C$_2$Hf$_7$NiSb(210) surface (Pnma, orthorhombic)
functional: ML-r2SCAN meta-GGA
tensile surface stress averaged over directions: 1.72 N/m